Surrogate-model predictions for real and hypothetical materials:

With ML-DFT-r2SCAN, we obtain for AuCsF4 (I4/mcm, #140) (remark: without LO-TO splitting) a top zone-centre optical mode of 594 1/cm.

Calculations on Sc3Te4 (I-43d, #220) with ML-r²SCAN+rVV10 (remark: without LO-TO splitting) yield a top zone-centre optical mode of 200 1/cm.

With ML-DFT-r2SCAN, we obtain for C4Si4Zn (P-3m1, #164) (remark: without LO-TO splitting) a top zone-centre optical mode of 956 1/cm.

Calculations on La2InN3 (C2/c) with ML-DFT-r2SCAN (remark: without LO-TO splitting) yield a top zone-centre optical mode of 666 1/cm.

Calculations on CsRbTe5 (Cm, #8) with ML-r²SCAN+rVV10 (remark: without LO-TO splitting) yield a top zone-centre optical mode of 170 1/cm.

Calculations on Co3VO6 (Cmmm) with ML-DFT-r2SCAN (remark: without LO-TO splitting) yield a top zone-centre optical mode of 748 1/cm.

With ML-DFT-HSE06, we obtain for Al10Cs2Ge9HfSe40Tl8 (P-4, #81) (remark: without LO-TO splitting) a top zone-centre optical mode of 408 1/cm.

Calculations on Ge3In3Rh2Sr2 (Pm, #6) with ML-DFT-r2SCAN (remark: without LO-TO splitting) yield a top zone-centre optical mode of 225 1/cm.

With ML-r²SCAN+U, we obtain for Fe2(SeO4)3 (R-3) (remark: without LO-TO splitting) a top zone-centre optical mode of 987 1/cm.

With ML-DFT-r2SCAN, we obtain for Cd2CsNaO3 (R-3, #148) (remark: without LO-TO splitting) a top zone-centre optical mode of 508 1/cm.

With ML-DFT-r2SCAN, we obtain for LaNbO6RaZn (P1, #1) (remark: without LO-TO splitting) a top zone-centre optical mode of 766 1/cm.

Calculations on BaIn2O4 (P4122, #91) with ML-r²SCAN+U (remark: without LO-TO splitting) yield a top zone-centre optical mode of 646 1/cm.